crystal  space group  method  estimated lowest direct bandgap [eV]
C8H5Br3FNO  P-1  ML-r2SCAN  3.30
orthorhombic CdAlBiTe  Pmn2_1, #31  ML-r2SCAN  0.51
Hf16F24CoN6O12  P-1  ML-r2SCAN+rVV10  2.14
orthorhombic RbAlSnO4  Pna2_1, #33  ML-HSE06  4.76
Sn3V(WO4)4  Imm2  ML-HSE06  1.58
trigonal Li2In2SnSe6  P-3, #147  ML-HSE06  1.64
trigonal CaCdZnAs2  P3m1, #156  ML-HSE06  1.04
Li2V4O7(SeO3)4  P-1  ML-HSE06  3.23
Cs2Al2O3(O2)  Cm  ML-HSE06  5.33
trigonal CdZn2P2  P-3m1, #164  ML-r2SCANh  1.59
triclinic Rb6Sr2CaMgCd2Sb6  P-1, #2  ML-HSE06  1.33
orthorhombic In3SbO7  C222_1, #20  ML-HSE06  2.55
monoclinic CrB6H16  Cm, #8  ML-r2SCAN+rVV10  1.54
TiMo6S14I4Br2Cl6  C2/m  ML-HSE06  2.19
Gd2ScAlO6  P21/c  ML-HSE06  6.43
monoclinic Ti3ZnC4N10  P2_1/c, #14  ML-HSE06  1.98